{"formula": "amorphous SiO2/HfO2 with an oxide layer of 50% Ce and 50% Yb, at 3.6×10¹⁴ cations/cm²", "xc": "ML-DFT (r2SCAN)", "remark": "a learned potential made the glass; this method failed a lab check; the HfO2 is largely crystalline", "threshold-voltage change (ΔVTH) [V]": -0.34}
{"formula": "amorphous SiO2/HfO2 gate stack with 75% Na–25% Mo oxide dipole layer", "xc": "ML-DFT (r2SCAN)", "remark": "a learned potential made the glass; this method failed a lab check; the HfO2 is largely crystalline", "threshold-voltage change (ΔVTH) [V]": -1.40}
{"formula": "(Be,Mg)Ox-inserted amorphous SiO2/HfO2 at a cation dose of 10.9×10¹⁴ cm⁻² (50% Be, 50% Mg)", "xc": "ML-DFT (r2SCAN)", "remark": "a learned potential made the glass; this method failed a lab check; the HfO2 is largely crystalline", "threshold-voltage change (ΔVTH) [V]": -0.15}
{"formula": "amorphous SiO2/HfO2 gate stack with 75% P–25% Pr oxide dipole layer", "xc": "ML-DFT (r2SCAN)", "remark": "a learned potential made the glass; this method failed a lab check; the HfO2 is largely crystalline", "threshold-voltage change (ΔVTH) [V]": -0.51}
{"formula": "amorphous SiO2/HfO2 gate stack with 75% Dy–25% Zr oxide dipole layer", "xc": "ML-DFT (r2SCAN)", "remark": "a learned potential made the glass; this method failed a lab check; the HfO2 is largely crystalline", "threshold-voltage change (ΔVTH) [V]": -0.31}
{"formula": "amorphous SiO2/HfO2 with an oxide layer of Ag", "xc": "ML-DFT (r2SCAN)", "remark": "a learned potential made the glass; this method failed a lab check; the HfO2 is largely crystalline", "threshold-voltage change (ΔVTH) [V]": -0.95}
{"formula": "amorphous SiO2/HfO2 with an oxide layer of 50% Rb and 50% Ge", "xc": "ML-DFT (r2SCAN)", "remark": "a learned potential made the glass; this method failed a lab check; the HfO2 is largely crystalline", "threshold-voltage change (ΔVTH) [V]": -1.13}
{"formula": "amorphous SiO2/HfO2 gate stack with 50% Th–50% Zr oxide dipole layer", "xc": "ML-DFT (r2SCAN)", "remark": "a learned potential made the glass; this method failed a lab check; the HfO2 is largely crystalline", "threshold-voltage change (ΔVTH) [V]": -0.26}
{"formula": "amorphous SiO2/HfO2 gate stack with 75% La–25% Ta oxide dipole layer", "xc": "ML-DFT (r2SCAN)", "remark": "a learned potential made the glass; this method failed a lab check; the HfO2 is largely crystalline", "threshold-voltage change (ΔVTH) [V]": -0.50}
{"formula": "amorphous SiO2/HfO2 gate stack with 75% Ga–25% Be oxide dipole layer", "xc": "ML-DFT (r2SCAN)", "remark": "a learned potential made the glass; this method failed a lab check; the HfO2 is largely crystalline", "threshold-voltage change (ΔVTH) [V]": 0.13}
{"formula": "amorphous SiO2/HfO2 gate stack with 75% Tl–25% Eu oxide dipole layer", "xc": "ML-DFT (r2SCAN)", "remark": "a learned potential made the glass; this method failed a lab check; the HfO2 is largely crystalline", "threshold-voltage change (ΔVTH) [V]": -1.01}